Read every value below as a machine-learned estimate of what the stated method would give, not as a calculation or measurement. Some random noise has been added.

The ML-predicted HSE06 prediction for the binding energy (positive if they attract) (between neutral defects) of Te on S's site next to interstitial Sc in zinc-blende ZnS (F-43m) is 0.7 eV.
The ML-predicted r2SCAN number for the work of separation after relaxation of the Ru(0001)/MgGa<sub>2</sub>O<sub>4</sub>(001) interface after the addition of F at an areal density of 13.0 nm^-2 (remark: not checked against measurements) is about 0.3 J/m^2.
System: Si at a site normally held by S in the first coordination shell of a single Ru adatom in 1L-MoS<sub>2</sub>; functional: ML-predicted HSE06; association energy (energy released on pairing, with all species neutral): about 3.0 eV.
Question: For interstitial Pd next to interstitial W in diamond-cubic Ge (Fd-3m), what is the association energy for neutral pair from neutral constituents (positive = bound) in ML-predicted HSE06? Answer: 1.2 eV.
The relaxed separation work that ML-predicted r2SCAN+rVV10 assigns to the interface between TiAl(101) and baddeleyite-type HfO<sub>2</sub>(-111) containing 6.1 atoms/nm² of S (remark: this method failed a lab check: a work of adhesion's change between two substrates) is about 0.8 J/m^2.
For a system consisting of the Ag interstitial bound to the Bi3V cluster in diamond cubic Si (Fd-3m), the ML-predicted HSE06 interstitial binding energy (relative to the existing neutral cluster and a distant neutral interstitial, positive if bound) is 1.65 eV.
For substitutional Ge on the Si site at the boundary between Si(111) and a film of TaRu (remark: an idealized interface), ML-predicted r2SCAN gives the best-site segregation energy as about -0.07 eV.
Property: interfacial dopant segregation energy; system: one vanadium atom in an interstitial position in the interfacial region of Au (fcc)/Si(111) (remark: an idealized interface); ML-predicted r2SCAN value: -1.3 eV.
This section concerns the Br_{O}-Bi_{O} associate in anatase titanium(IV) oxide, whose pairing energy for neutral defects (energy cost of separating the pair) in ML-predicted HSE06 is 2.5 eV.
The ML-predicted r2SCAN prediction for the relaxed work of separation (impurity left on the energetically preferred surface) of the Rh(111)/Li<sub>2</sub>CO<sub>3</sub>(001) interface after the addition of O at 9.7 atoms per nm² (remark: not checked against measurements) is 0.2 J/m^2.
At the ML-predicted HSE06 level, the binding energy (positive if they attract) (between neutral defects) for the Co_i–Va_Mg complex in B1 MgO is 9.0 eV.
Our ML-predicted HSE06 estimate of the binding energy (positive if they attract) (between neutral defects) for substitutional In on the Ge site adjacent to substitutional Nb on the Si site in zinc-blende Si<sub>0.5</sub>Ge<sub>0.5</sub> (long-range-ordered alloy) is 0.92 eV.
Method: ML-predicted r2SCAN; property: segregation energy per dopant atom; structure: interstitial Cu at the junction of BaGe<sub>6</sub> (relaxed from COD 4341768) and Si(001) (remark: an idealized interface); value: about -2.3 eV.
Method: ML-predicted HSE06; property: binding energy of the complex (neutral pair from neutral constituents, energy cost of separating the pair); structure: a complex of Sn at a substitutional site and Pd in an interstitial position in elemental silicon; value: 0.15 eV.
Using ML-predicted r2SCAN+rVV10, we find that the relaxed work of separation for a layer of In(101) on a substrate of MoN(0001) with 6.2 atoms of Zr per square nanometre sandwiched between them (remark: this method has passed no lab check, and failed one on pairs that react) is 2.8 J/m^2.
